| formula | space group | theory | electron mass (along c) [m_e] |
|---|---|---|---|
| Si2HfBr5Cl | I4mm | ML-r2SCAN+rVV10 | 5.0 |